Task: estimate the ML-HSE06 result for Ge12H12AgN3O5 (P-1).
Answer: predicted band gap 2.71 eV

Q: What does ML-HSE06 give for ordered Mg₀.₅Hg₀.₅S (R3̄, rhombohedral)?
A: The predicted band gap is 2.41 eV.

Q: What does ML-HSE06 give for BaVZnF₇ (P1̄, triclinic)?
A: The predicted band gap is 3.69 eV.

Q: What does ML-HSE06+D3 give for Zn₄Co₇O₄N₇HF (Pmn2₁, orthorhombic)?
A: The predicted band gap is 1.56 eV.

Task: estimate the ML-HSE06 result for GaZr₂SbO₈ (Immm, orthorhombic).
Answer: predicted band gap 3.71 eV

Q: What does ML-HSE06 give for Pd3RuSn2 (Cmc21)?
A: The predicted band gap is 0.00 eV.

Q: What does ML-DD-r2SCANH with spin-orbit coupling give for Sr₇SnGe₁₆O₄₀ (C2, monoclinic)?
A: The predicted band gap is 4.62 eV.

Task: estimate the ML-HSE06 result for CdIn₂S₄ (P3̄m1, trigonal).
Answer: predicted band gap 1.17 eV

Q: What does ML-G0W0 with spin-orbit coupling give for Bi3Sb5O12 (I-43m)?
A: The predicted band gap is 4.00 eV.

Task: estimate the ML-HSE06 result for Ir₂Y₃As₃O₁₂ (Pc, monoclinic).
Answer: predicted band gap 2.68 eV

Q: What does ML-HSE06 give for (NH₄)₂TaOF₅ (C2/c, monoclinic)?
A: The predicted band gap is 6.94 eV.

Task: estimate the ML-HSE06 result for Hg₇Cd₈TaSe₈S₈ (P1, triclinic).
Answer: predicted band gap 0.00 eV

Task: estimate the ML-HSE06 result for K₂ZnGa₂O₅ (Cm, monoclinic).
Answer: predicted band gap 3.95 eV

Q: What does ML-DD-r2SCANH with spin-orbit coupling give for K₃ScF₆ (P4/mnc, tetragonal)?
A: The predicted band gap is 11.26 eV.

Task: estimate the ML-HSE06 result for Cs₂PuI₂Br₄ (P4₂/nmc, tetragonal).
Answer: predicted band gap 1.65 eV

Q: What does ML-HSE06 give for Y₁₂Zn₂Ag₂Te₈Se₅ (C2/m, monoclinic)?
A: The predicted band gap is 0.00 eV.

Q: What does ML-HSE06 give for TlAl3B2As3Se (R3m)?
A: The predicted band gap is 0.25 eV.

Task: estimate the ML-HSE06 result for GaAsF6 (R-3).
Answer: predicted band gap 5.33 eV

Task: estimate the ML-HSE06 result for K₃SrMn₂Pb₆Br₂₄ (P6̄, hexagonal).
Answer: predicted band gap 3.66 eV

Task: estimate the ML-HSE06 result for NiScP (P2₁/c, monoclinic).
Answer: predicted band gap 0.00 eV

Q: What does ML-HSE06 give for ordered MgS₀.₅Se₀.₅ (P6̄m2, hexagonal)?
A: The predicted band gap is 3.28 eV.

Task: estimate the ML-HSE06 result for Ge3O2Se (Pmmn).
Answer: predicted band gap 1.10 eV

Q: What does ML-HSE06 give for Zn₂NiF₆ (P3̄1m, trigonal)?
A: The predicted band gap is 6.11 eV.

Q: What does ML-DD-r2SCANH with spin-orbit coupling give for Ra2SrS3 (P-3m1)?
A: The predicted band gap is 3.95 eV.